Machine-learning estimates, not calculations

Calculations on P-31m PbSb2O6(10-11) on P-3m1 Er2O2Se(0001) with ML-predicted r²SCAN+rVV10 yield a work of separation of 1.35 J/m².
With ML-predicted r²SCAN+rVV10, we obtain for Fm3̄m Ni (111) on top of P6₃/mmc C (0001) a work of separation of 0.63 J/m².
With ML-predicted r²SCAN+rVV10, we obtain for Pm3̄m TlBr (110) on top of Fd3̄m Y₂Ti₂O₇ (110) a work of separation of 0.45 J/m².
Calculations on P3̄m1 TiTe₂ (0001) on top of P6₃/mmc MoSe₂ (0001) with ML-predicted r²SCAN+rVV10 (remark: this method failed a lab check: work of separation) yield a work of separation of 0.3 J/m².
Calculations on C2/m Zn₂V₂O₇ (021) on top of Fm3̄m BaF₂ (110) with ML-predicted r²SCAN+rVV10 yield a work of separation of 0.48 J/m².
Calculations on a film of Rh (001) on Sr₂TiO₄ (001) with ML-predicted r²SCAN+rVV10 (remark: this method failed a lab check: a work of adhesion's change between two substrates) yield a work of separation of 1.26 J/m².
With ML-predicted r²SCAN+rVV10, we obtain for R3̄m Bi₃Se₄ (0001) on top of Fdd2 Au₂O₃ (110) (remark: this method failed a lab check: work of separation) a work of separation of 1.65 J/m².
With ML-predicted r²SCAN+rVV10, we obtain for P6/mmm YCu5(0001) on Pnma SnS(100) (remark: this method failed a lab check: work of separation) a work of separation of 1.45 J/m².
Calculations on C2/m Ni₃Sn₄ (100) on top of P6₃/mmc TaS₂ (0001) with ML-predicted r²SCAN+rVV10 yield a work of separation of 1.62 J/m².
Calculations on Im3̄m Fe (110) on top of 4H SiC (0001)A with ML-predicted r²SCAN+rVV10 (remark: this method failed a lab check: work of separation) yield a work of separation of 4.43 J/m².
With ML-predicted r²SCAN+rVV10, we obtain for P4/mmm MnPt (001) on top of Cmcm Fe₃Al₂Si₄ (021) a work of separation of 3.74 J/m².
Calculations on R3̄m Pt₂Te₃ (0001) on top of Im3̄m Fe (100) with ML-predicted r²SCAN+rVV10 yield a work of separation of 1.72 J/m².
With ML-predicted r²SCAN+rVV10, we obtain for P-6m2 WC(10-10) on P-3m1 Ta2C(01-11) a work of separation of 4.69 J/m².
With ML-predicted r²SCAN+rVV10, we obtain for P6/mmm ScB₂ (101̄1) on top of F4̄3m BN (110) (remark: this method failed a lab check: work of separation) a work of separation of 1.59 J/m².
With ML-predicted r²SCAN+rVV10, we obtain for Cmcm InI (001) on top of R3̄m AgScO₂ (011̄2) a work of separation of 0.68 J/m².
With ML-predicted r²SCAN+rVV10, we obtain for Fm3̄m Co (111) on top of Fm3̄m KI (100) (remark: this method failed a lab check: work of separation) a work of separation of 0.5 J/m².
Calculations on Pm3̄m LaPb₃ (110) on top of Pm3̄m HoRh (110) with ML-predicted r²SCAN+rVV10 yield a work of separation of 2.07 J/m².
Calculations on Imma BaAg2(011) on Pm-3m CoGa(110) with ML-predicted r²SCAN+rVV10 yield a work of separation of 1.64 J/m².
Calculations on P6̄m2 LiPd (101̄1) on top of P3₂21 SiO₂ (101̄0) with ML-predicted r²SCAN+rVV10 (remark: this method failed a lab check: work of separation) yield a work of separation of 3.22 J/m².
Calculations on P3̄1m Ta₂N (112̄1̄) on top of R3̄m PdCoO₂ (0001) with ML-predicted r²SCAN+rVV10 yield a work of separation of 5.46 J/m².
With ML-predicted r²SCAN+rVV10, we obtain for Pnma PtGe (101) on top of Pbcn Mo₂C (101) a work of separation of 3.45 J/m².
With ML-predicted r²SCAN+rVV10, we obtain for Pnnm Zr₂Se (100) on top of Im3̄m Fe (111) a work of separation of 2.72 J/m².
With ML-predicted r²SCAN+rVV10, we obtain for I4/mmm MoSi₂ (001) on top of P2₁2₁2₁ BeO₂H₂ (001) (remark: this method failed a lab check: work of separation) a work of separation of 1.1 J/m².
With ML-predicted r²SCAN+rVV10, we obtain for P-6m2 WN(10-10) on Fm-3m Au(100) a work of separation of 1.39 J/m².
With ML-predicted r²SCAN+rVV10, we obtain for P6₃/mmc AuSn (101̄0) on top of P4/mbm Nb₃Si₂ (100) a work of separation of 2.55 J/m².
Calculations on a film of Ir (111) on Sb₂O₃ (100) with ML-predicted r²SCAN+rVV10 (remark: this method failed a lab check: a work of adhesion's change between two substrates) yield a work of separation of 0.77 J/m².
With ML-predicted r²SCAN+rVV10, we obtain for a film of Sr (001) on Al-terminated V₂AlC (0001) (remark: this method has passed no lab check, and failed one on pairs that react) a work of separation of 1.41 J/m².
Calculations on Fd3̄m NdPt₂ (110) on top of Fm3̄m LaBi (100) with ML-predicted r²SCAN+rVV10 yield a work of separation of 1.9 J/m².
With ML-predicted r²SCAN+rVV10, we obtain for P6₄22 TaSi₂ (0001) on top of P6₃/mmc MoSe₂ (0001) (remark: this method failed a lab check: work of separation) a work of separation of 0.7 J/m².
With ML-predicted r²SCAN+rVV10, we obtain for I4/mmm In (110) on top of Pm3̄m ScRh₃ (110) a work of separation of 3.39 J/m².
With ML-predicted r²SCAN+rVV10, we obtain for R3̄ CaSnO₃ (011̄2) on top of I4₁/amd TaBO₄ (110) a work of separation of 1.14 J/m².
Calculations on Pm3̄m BaSnO₃ (110) on top of Pna2₁ BiInO₃ (100) with ML-predicted r²SCAN+rVV10 yield a work of separation of 2.63 J/m².